Neither calculated nor measured, every value below is a machine-learned model's estimate of what the named method would find. Some random noise has been added.

Next is scheelite-type LiYF4(112) covered first with F at a dose of 1.3e15 cm^-2 and then with Ir(001) (remark: not checked against measurements), where surrogate r2SCAN puts the work of separation after relaxation at 0.3 J/m².
The work of adhesion (energy per area to part the interface into relaxed surfaces, leaving the impurity where the energy is lower) obtained with surrogate r2SCAN for an overlayer of Co(0001) on HfO2(111) (baddeleyite structure) with 1.0e15 atoms/cm² of C at the buried interface (remark: not checked against measurements) is 1.5 J/m2.
As for Zn(0001) on SrMoO4(001) (scheelite structure) with 5.7e14 atoms/cm² of O trapped beneath the film (remark: not checked against measurements), the relaxed work of separation with surrogate r2SCAN comes out at 0.6 J/m².
In the surrogate r2SCAN+rVV10 description of Ni(001) on RuO2(110) (rutile structure) with Al at 3/4 monolayer coverage where the two meet (remark: this method has passed no lab check, and failed one on pairs that react), the interfacial work of separation is 4.14 J/m2.
Here the relaxed separation work (lower of the values for leaving the impurity on the film or on the substrate) for the Sr(111)/Ta-ended Ta2N(10-11) (ε-Fe2N structure) boundary decorated with Zr at a dose of 1.1e15 cm^-2 (remark: this method has passed no lab check, and failed one on pairs that react) is given by surrogate r2SCAN+rVV10 as 1.69 J/m2.
For the CoAl(110)/C54-type TiSi2(111) boundary decorated with F at 5.6 atoms per nm² (remark: not checked against measurements), surrogate r2SCAN gives the interfacial work of separation (both surfaces relaxed, impurity retained by the one that binds it more strongly) as 1.53 J/m2.
The interfacial work of separation obtained with surrogate r2SCAN+rVV10 for Cd(0001) on SiC(110) (zinc blende structure) with Mn at 12.4 atoms per nm² trapped beneath the film (remark: this method failed its lab check) is 2.8 J/m².
The value we adopt for the surrogate r2SCAN work of separation (relaxed separated slabs minus the joined interface, per unit area, with the impurity on its preferred side) of the Ni(111)/RuO2(110) (rutile structure) interface after the addition of 2.6 atoms of B per square nanometre (remark: not checked against measurements) is about 2.0 J/m2.
Evaluating the relaxed work of adhesion for the Ag(111)/pseudobrookite-type Ta3N5(110) stack with 0.44 ML of Cr between the layers (remark: this method failed its lab check) with surrogate r2SCAN+rVV10 gives about 1.8 J/m².
With exchange and correlation described by surrogate r2SCAN, the relaxed separation work (lower of the values for leaving the impurity on the film or on the substrate) for a layer of La(111) on a substrate of MnP-type PdSi(011) with 3.4 atoms/nm² of Mg sandwiched between them (remark: not checked against measurements) is about 2.2 J/m².
This section concerns the interface between Sn(100) and TaSi2(10-11) (C40 structure) containing a sheet density of 1.4e15 Mn atoms per cm² (remark: not checked against measurements), whose work of separation (relaxed separated slabs minus the joined interface, per unit area, with the impurity on its preferred side) in surrogate r2SCAN is about 2.4 J/m².
As for the Os(0001)/TiSi2(010) (C54 structure) interface after the addition of 6.2 atoms of F per square nanometre (remark: not checked against measurements), the interfacial work of separation with surrogate r2SCAN comes out at 1.9 J/m2.
In the case of Al(001) in contact with Mo2C(110) (ζ-Fe2N structure) across an interface containing 5.0 atoms of C per square nanometre (remark: this method has passed no lab check, and failed one on pairs that react), the work of separation from surrogate r2SCAN+rVV10 is about 3.58 J/m2.
For the relaxed film-substrate work of separation for 4H-type SiC(11-20) covered first with 4.7 atoms/nm² of Cr and then with Al3Sc(111) (remark: this method failed its lab check), the surrogate r2SCAN+rVV10 value is 2.9 J/m².
The surrogate r2SCAN+rVV10 value of the work of separation for the Cr(110)/N-ended TaN(11-21) (ε-TaN structure) stack with an amount of S equivalent to 0.58 ML between the layers (remark: this method has passed no lab check, and failed one on pairs that react) is 1.3 J/m².
We consider the Ag(001)/Sr-ended SrHfO3(010) (orthorhombic perovskite structure) stack with 12.0 atoms of Zr per square nanometre between the layers (remark: this method failed a lab check: a work of adhesion's change between two substrates), for which the surrogate r2SCAN+rVV10 relaxed adhesion energy (work per area to split the interface, minimized over which surface keeps the impurity) is about 2.3 J/m².
The surrogate r2SCAN+rVV10 interfacial work of separation (both surfaces relaxed, impurity retained by the one that binds it more strongly) for an overlayer of Sn(100) on spinel-type ZnAl2O4(001) with S at a dose of 9.2e14 cm^-2 at the buried interface (remark: this method failed a lab check: a work of adhesion's change between two substrates) is about 0.4 J/m2.
Method: surrogate r2SCAN; property: interfacial work of separation (both surfaces relaxed, impurity retained by the one that binds it more strongly); structure: the Zn(0001)/SrMoO4(001) (scheelite structure) interface with H at a coverage of 2/3 ML (remark: not checked against measurements); value: 0.13 J/m2.
